Estimates for ideal, clean interfaces

Q: What does ML-predicted r²SCAN+rVV10 give for a film of CoAl(110) on SrF2(110) (fluorite type) (remark: this method failed a lab check: a work of adhesion's change between two substrates)?
A: The work of separation is 0.46 J/m².

Task: estimate the ML-predicted r²SCAN+rVV10 result for tetragonal Ta5Ge3(110) with a cubic CoGa(110) overlayer.
Answer: work of separation 3.88 J/m²

Task: estimate the ML-predicted r²SCAN+rVV10 result for tetragonal V5Si3(110) with an orthorhombic Co2Si(101) overlayer.
Answer: work of separation 5.21 J/m²

Q: What does ML-predicted r²SCAN+rVV10 give for cubic Ti3AlN(110) with an orthorhombic IrGe(011) overlayer?
A: The work of separation is 4.4 J/m².

Q: What does ML-predicted r²SCAN+rVV10 give for cubic ErMg(100) with a hexagonal NiSb(10-10) overlayer?
A: The work of separation is 2.91 J/m².

Q: What does ML-predicted r²SCAN+rVV10 give for P63/mmc Mg(10-10) on Cmcm CaSO4(001) (remark: this method failed a lab check: work of separation)?
A: The work of separation is 0.41 J/m².

Q: What does ML-predicted r²SCAN+rVV10 give for Pm-3m SrZrO3(100) on Pnma BaCu2Se2(100)?
A: The work of separation is 1.33 J/m².

Q: What does ML-predicted r²SCAN+rVV10 give for cubic LiCl(100) with a cubic ZrB12(110) overlayer (remark: this method failed a lab check: work of separation)?
A: The work of separation is 0.63 J/m².

Task: estimate the ML-predicted r²SCAN+rVV10 result for tetragonal CaHCl(001) with an orthorhombic Y4C5(100) overlayer (remark: this method failed a lab check: work of separation).
Answer: work of separation 0.45 J/m²

Q: What does ML-predicted r²SCAN+rVV10 give for cubic KI(100) with a cubic MgS(100) overlayer?
A: The work of separation is 0.27 J/m².

Q: What does ML-predicted r²SCAN+rVV10 give for hexagonal Ti2AlC(0001) with a cubic PrB6(111) overlayer?
A: The work of separation is 3.87 J/m².

Q: What does ML-predicted r²SCAN+rVV10 give for hexagonal Cr2AlC(0001) with a monoclinic CoGe(110) overlayer?
A: The work of separation is 4.56 J/m².

Task: estimate the ML-predicted r²SCAN+rVV10 result for Cmcm Sr2Ta2O7(010) on R-3m Ba3As2O8(01-12).
Answer: work of separation 1.17 J/m²

Q: What does ML-predicted r²SCAN+rVV10 give for tetragonal Pd4Se(100) with a tetragonal Pt2Si(100) overlayer?
A: The work of separation is 3.47 J/m².

Task: estimate the ML-predicted r²SCAN+rVV10 result for P-31m Ta2N(10-10) on Fm-3m AcH2(111).
Answer: work of separation 2.42 J/m²

Q: What does ML-predicted r²SCAN+rVV10 give for hexagonal AuSn(0001) with a cubic Ni(111) overlayer?
A: The work of separation is 2.73 J/m².

Q: What does ML-predicted r²SCAN+rVV10 give for orthorhombic Zr3AlN(001) with a hexagonal Pd2Si(0001) overlayer?
A: The work of separation is 3.62 J/m².

Q: What does ML-predicted r²SCAN+rVV10 give for orthorhombic RbO(011) with a cubic LiGa(110) overlayer (remark: this method failed a lab check: work of separation)?
A: The work of separation is 0.52 J/m².

Task: estimate the ML-predicted r²SCAN+rVV10 result for orthorhombic V3B4(110) with a hexagonal ScTe(10-10) overlayer.
Answer: work of separation 1.44 J/m²

Q: What does ML-predicted r²SCAN+rVV10 give for orthorhombic CrB4(001) with a tetragonal InBi(102) overlayer?
A: The work of separation is 1.78 J/m².

Task: estimate the ML-predicted r²SCAN+rVV10 result for tetragonal NbAs(101) with a monoclinic Ni3Sn4(100) overlayer.
Answer: work of separation 2.44 J/m²

Task: estimate the ML-predicted r²SCAN+rVV10 result for I4/mmm NbPd3(112) on Fm-3m Ni(111).
Answer: work of separation 4.19 J/m²

Task: estimate the ML-predicted r²SCAN+rVV10 result for orthorhombic Cr3C2(101) with a tetragonal NbRu(101) overlayer.
Answer: work of separation 4.91 J/m²

Q: What does ML-predicted r²SCAN+rVV10 give for monoclinic V2O5(001) with a cubic Nb3Te(111) overlayer (remark: this method failed a lab check: work of separation)?
A: The work of separation is 3.85 J/m².